compound & functional & remark & static dielectric constant \\
\hline
non-crystalline Si0.48Al0.36Sn0.1Ba0.06O1.76 & ML-r2SCAN & a learned potential made the glass & 6.62 \\
amorphous Si70Hf30 oxide & ML-r2SCAN & a learned potential made the glass & 6.33 \\
non-crystalline Zr0.42Al0.36Si0.22O1.82 & ML-r2SCAN & a learned potential made the glass & 12.6 \\
amorphous Zn41Ge27W26Ta6 oxide & ML-r2SCAN & a learned potential made the glass & 10.7 \\
non-crystalline P0.52B0.43Mg0.05O1.995 & ML-r2SCAN & a learned potential made the glass & 4.48 \\
amorphous B65Si35 oxynitride with 17% N & ML-r2SCAN & a learned potential made the glass & 3.93 \\
non-crystalline Si0.74Al0.26OxNy (N/(N+O) = 0.19) & ML-r2SCAN & a learned potential made the glass & 5.55 \\
amorphous Sr52Ge7Se41 & ML-r2SCAN & a learned potential made the glass & 15.0 \\
amorphous Ge19Sb6S52Te23 & ML-r2SCAN & a learned potential made the glass & 11.3 \\
non-crystalline Ge19Sb13Si47Te21 & ML-r2SCAN & a learned potential made the glass & 19.2 \\
non-crystalline Y0.5Zr0.31Hf0.14Si0.05O1.75 & ML-r2SCAN & a learned potential made the glass & 19.8 \\
non-crystalline Ge–B–N–H (50 at.% Ge, 27 at.% B, 9 at.% N and 14 at.% H, 2.899 g/cm3) & ML-r2SCAN & a learned potential made the glass & 19.7 \\
non-crystalline Si0.56K0.28Na0.16O1.34 & ML-r2SCAN & a learned potential made the glass & 5.93 \\
amorphous Si72Ca28 oxynitride with 87% N & ML-r2SCAN & a learned potential made the glass & 10.6 \\
non-crystalline C22H5La25Si48 (1.790 g/cm3) & ML-r2SCAN & a learned potential made the glass & 17.0 \\
non-crystalline Ti0.48Zr0.42Si0.1O2 & ML-r2SCAN & a learned potential made the glass & 22.8 \\
non-crystalline Ta0.62B0.23Al0.15O2.12 & ML-r2SCAN & a learned potential made the glass & 12.5 \\
non-crystalline As19S39Zr42 & ML-r2SCAN & a learned potential made the glass & 21.7 \\
non-crystalline Si0.67Ba0.33OxNy (N/(N+O) = 0.27) & ML-r2SCAN & a learned potential made the glass & 9.8 \\
non-crystalline P0.75Ga0.16Si0.09O2.295 & ML-r2SCAN & a learned potential made the glass & 5.01 \\
non-crystalline Ca0.51Al0.49O1.245 & ML-r2SCAN & a learned potential made the glass & 10.7 \\
non-crystalline Sn0.55Si0.24Ti0.21O2 & ML-r2SCAN & a learned potential made the glass & 12.6 \\
amorphous Ta65Al22C13 oxide & ML-r2SCAN & a learned potential made the glass & 13.3 \\
non-crystalline B46C43W11 (1.384 g/cm3) & ML-r2SCAN & a learned potential made the glass & 10.8 \\